Estimated by a model fitted to DFT

SiC (#186), Coᵢ migration, 4H, +3 charge state by estimated DFT (r2SCAN) => migration barrier 3.14 eV